Machine-learning estimates, not calculations

| formula | method | remark | result |
|---|---|---|---|
| Ni(111) on ZrO2-ended BaZrO3(001) (cubic perovskite structure) | ML-predicted r2SCAN+rVV10 | this method failed a lab check: a work of adhesion's change between two substrates | reversible work per unit area to separate the interface into two free surfaces 1.53 J m-2 |
| lutetium monosulfide (100) (Fm-3m)/zinc germanium nitride (100) (Pna2_1) | ML-predicted r2SCAN+rVV10 | this method failed a lab check: work of separation | work per unit area to separate the interface into two free surfaces 2.36 J m-2 |
| I4/mmm In(110) on P-3m1 CaMg2Sb2(0001) | ML-predicted r2SCAN+rVV10 | this method failed a lab check: work of separation | work per unit area to separate the interface into two free surfaces 0.68 J m-2 |
| P6/mmm BaAg5(11-21) on C2/m Pt3Si(110) | ML-predicted r2SCAN+rVV10 | - | work per unit area to separate the interface into two free surfaces 2.4 J m-2 |